monoclinic C₈H₁₆N₄O₅ [P2₁, #4], interstitial C (Cᵢ) diffusion, ion charge: 3, path: the easiest by ML-HSE06 on a learned potential's paths → migration energy 0.69 eV
ScN [P-6m2], N migration by the vacancy mechanism, path: the easiest by ML-r2SCAN on a learned potential's paths → migration energy 2.57 eV
Zr5Se3 [P63/mcm], Zr migration by the vacancy mechanism, path: the easiest by ML-r2SCAN on a learned potential's paths → migration energy 1.59 eV
orthorhombic V₃Se₂ [Aem2, #39], interstitial Se (Seᵢ) diffusion, ion charge: -2, path: the easiest by ML-r2SCAN+rVV10 on a learned potential's paths → migration energy 0.94 eV
monoclinic Sc₂Te₃ [C2/m, #12], Te vacancy diffusion, ion charge: -2, path: the easiest by ML-r2SCAN+rVV10 on a learned potential's paths → migration energy 1.67 eV
orthorhombic YScO₃ [Pnma, #62], Y vacancy diffusion, ion charge: 3, path: the easiest by ML-HSE06 on a learned potential's paths → migration energy 3.28 eV
tetragonal Ti₅Ni₄B₃P₈ [I4/mcm, #140], Ti vacancy diffusion, path: the easiest by ML-r2SCAN on a learned potential's paths → migration energy 2.78 eV
chalcopyrite BeSnP₂, interstitial Be (Beᵢ) diffusion, ion charge: 2, path: the easiest by ML-HSE06 on a learned potential's paths → migration energy 0.86 eV
tetragonal Ca₃Ga₂O₆ [I4/mmm, #139], interstitial Ca (Caᵢ) diffusion, ion charge: 2, path: the easiest by ML-r2SCAN on a learned potential's paths → migration energy 0.48 eV
cubic Mg₃NiI₆Cl₂ [Pn3̄m, #224], Mg vacancy diffusion, ion charge: 2, path: the easiest by ML-HSE06 on a learned potential's paths → migration energy 0.85 eV
orthorhombic LaYGa₂O₆ [Pmc2₁, #26], Y vacancy diffusion, ion charge: 2, path: the easiest by ML-r2SCAN on a learned potential's paths → migration energy 3.62 eV
monoclinic Cr₃Se₄ [C2/m, #12], Cr vacancy diffusion, path: the easiest by ML-r2SCAN+rVV10 on a learned potential's paths → migration energy 1.15 eV
orthorhombic BaGe₂O₄ [P2₁2₁2₁, #19], Ba vacancy diffusion, ion charge: 2, path: the easiest by ML-r2SCAN on a learned potential's paths → migration energy 1.16 eV
orthorhombic Li₂FeSiS₄ [Pmn2₁, #31], Si vacancy diffusion, ion charge: 2, path: the easiest by ML-r2SCAN on a learned potential's paths → migration energy 1.30 eV
Ti₂InN MAX phase, interstitial N (Nᵢ) diffusion, path: the easiest by ML-r2SCAN on a learned potential's paths → migration energy 1.20 eV
trigonal Ni₄GeO₆ [P3̄m1, #164], Ni vacancy diffusion, ion charge: 3, path: the easiest by ML-HSE06 on a learned potential's paths → migration energy 1.02 eV
Mg2ZnTeSe2 [Cmc21], Mg migration by the vacancy mechanism, charge: 2, path: the easiest by ML-HSE06 on a learned potential's paths → migration energy 0.71 eV
Ti3SiO8 [P2], O migration by the vacancy mechanism, charge: -2, path: the easiest by ML-HSE06 on a learned potential's paths → migration energy 1.10 eV
hexagonal HoNbB₄ [P6/mmm, #191], B vacancy diffusion, path: the easiest by ML-r2SCAN on a learned potential's paths → migration energy 2.39 eV
YZn2Ga4 [I4/mmm], Ga migration by the vacancy mechanism, path: the easiest by ML-r2SCAN on a learned potential's paths → migration energy 0.40 eV
tetragonal MoMn₂SnN [P4/mmm, #123], Mo vacancy diffusion, path: the easiest by ML-r2SCAN on a learned potential's paths → migration energy 2.00 eV
hexagonal MgO [P6₃mc, #186], interstitial Mg (Mgᵢ) diffusion, ion charge: 2, path: the easiest by ML-r2SCAN on a learned potential's paths → migration energy 0.96 eV
cubic La₄C₃ [I4̄3d, #220], La vacancy diffusion, ion charge: 3, path: the easiest by ML-HSE06 on a learned potential's paths → migration energy 0.67 eV
orthorhombic Ni₃TiO₅ [Pmmn, #59], interstitial Ni (Niᵢ) diffusion, ion charge: 2, path: the easiest by ML-r2SCAN on a learned potential's paths → migration energy 1.24 eV
SrZrO3 [Pm-3m], Sr migration by the vacancy mechanism, charge: 2, path: the easiest by ML-r2SCAN on a learned potential's paths → migration energy 2.98 eV
monoclinic As₁₆O₄₁ [C2, #5], interstitial O (Oᵢ) diffusion, ion charge: 2, path: the easiest by ML-r2SCAN on a learned potential's paths → migration energy 1.07 eV
trigonal Se [P3₁21, #152], Se vacancy diffusion, path: the easiest by ML-r2SCAN+rVV10 on a learned potential's paths → migration energy 0.56 eV
monoclinic Mg₁₆Hf₇MoO₃₂ [C2/m, #12], O vacancy diffusion, ion charge: -2, path: the easiest by ML-HSE06 on a learned potential's paths → migration energy 1.36 eV
AgMg2AlSe4 [I-42m], Ag migration by the interstitial mechanism, charge: 1, path: the easiest by ML-HSE06 on a learned potential's paths → migration energy 0.19 eV
rhombohedral Ca₃Pd₈Pt [R3̄m, #166], Pt vacancy diffusion, path: the easiest by ML-r2SCAN on a learned potential's paths → migration energy 1.89 eV
orthorhombic CrTaO₄ [Cmmm, #65], Cr vacancy diffusion, ion charge: 1, path: the easiest by ML-HSE06 on a learned potential's paths → migration energy 2.96 eV
rhombohedral CuAlO₂ [R3̄m, #166], Cu vacancy diffusion, ion charge: 1, path: the easiest by ML-HSE06 on a learned potential's paths → migration energy 1.05 eV